Estimates, from a fitted model

For each compound: ML-estimated optical dielectric constant; ML-estimated band gap [eV]
Gd2CdO4 4.15, 4.08
Eu₂S₃ 7.9, 1.69
LaAl4P12 11.6, 1.11
ZnY₂O₄ 3.61, 4.73
BeTlCl3 3.16, 5.27
Zn2Ge 17.8, 0.71
Li3AuO 6.0, 2.33
Al14Ge3O27 2.94, 6.76
La₂TeCoO₆ 4.60, 2.27
Fe₀.₇₆Mn₀.₁₉O 6.1, 1.55
TlSb₄F₁₂.₂₂Cl₀.₇₈ 2.82, 4.79
K₂IF₇ 2.16, 4.66
Cu₂ZnF₆ 2.38, 4.09
Sn₄K₂O₉ 3.24, 3.53
Sr₀.₉₂Ca₀.₀₈SnB₂O₆ 2.98, 5.05
I₂O₇ 3.90, 3.11